Note: every value here is a machine-learned estimate of the named method's result; none was calculated or measured. Some random noise has been added.

The ML-predicted r2SCAN interface segregation energy (lowest-energy interface site minus semiconductor bulk site) for a single Cu interstitial at the junction of Ca (fcc) and Si(001) (remark: an idealized interface) is -1.7 eV.
For the La(001)-on-anti-CdI2-type Nb2C(01-11) interface carrying 12.2 Cr atoms per square nanometre (remark: not checked against measurements), ML-predicted r2SCAN gives the relaxed interfacial work of separation as 3.0 J/m2.
Entry for Be at a site normally held by Si located at the Si(001)/Zr2Ag boundary (remark: an idealized interface): ML-predicted r2SCAN segregation energy per atom (most stable interface position minus a position inside the semiconductor) = -2.4 eV.
[ML-predicted HSE06] The pairwise binding energy for interstitial Au immediately neighbouring a single W interstitial in silicon (remark: all defects neutral) is about 0.7 eV.
For the CuAu(101)/V2C(110) (ζ-Fe2N structure) interface with N at a dose of 9.6e14 cm^-2 (remark: this method has passed no lab check, and failed one on pairs that react), the work of adhesion (energy per area to part the interface into relaxed surfaces, leaving the impurity where the energy is lower) expected from ML-predicted r2SCAN+rVV10 is about 1.41 J/m².
The work of separation after relaxation obtained with ML-predicted r2SCAN for Sn(100) in contact with KCl(001) (rock salt structure) across an interface containing an amount of O equivalent to 2/3 ML (remark: not checked against measurements) is 0.22 J/m².
ML-predicted r2SCAN puts the segregation energy (dopant energy at the best interface site minus that inside the semiconductor) for a single Se atom replacing Si at the interface between HfMo2 and Si(110) (remark: an idealized interface) at -2.7 eV.
